Machine-learning estimates, not calculations

crystal & method & remark & W$_{sep}$ [J/m²] \\
\hline
tetragonal lead titanate (100)/iridium triarsenide (100) junction & ML-predicted r²SCAN+rVV10 & - & 0.61 \\
Mn$_{2}$Au(001)/CuAu(001) junction & ML-predicted r²SCAN+rVV10 & - & 3.05 \\
ytterbium(111)/tungsten diphosphide (111) junction & ML-predicted r²SCAN+rVV10 & - & 2.44 \\
calcium magnesium nitride (10-11)/barium orthoplumbate (110) junction & ML-predicted r²SCAN+rVV10 & - & 1.12 \\
lanthanum tristannide (100)/nickel monosilicide (001) junction & ML-predicted r²SCAN+rVV10 & - & 2.07 \\
P-3m1 Sc2C(0001) on I41/amd HfSiO4(100) & ML-predicted r²SCAN+rVV10 & this method failed a lab check: work of separation & 1.97 \\
zinc telluride (110)/potassium selenide (110) junction & ML-predicted r²SCAN+rVV10 & - & 0.48 \\
nickel carbide (10-14)/zinc(10-10) junction & ML-predicted r²SCAN+rVV10 & - & 3.59 \\